GdInNi2S2Ti (Pmma, no. 51); ML-r²SCAN; estimated electronic band gap: 0.0 eV
amorphous Ti63Fe20Te17 oxide; ML-r²SCAN with HSE06's shift (remark: a learned potential made the glass; this method failed a lab check); estimated Eg (Tauc): 3.8 eV
Cs4O7V2 (C2/m, no. 12), v_O; ML-HSE06 (remark: further charges may be stable); trap level Et − Ev (0/-1): 4.9 eV
α-Ti3SiC2(0001)/rhombohedral LaSb5O12(10-14) interface; ML-r²SCAN+rVV10 (remark: this method failed a lab check); W_sep: 5.1 J/m^2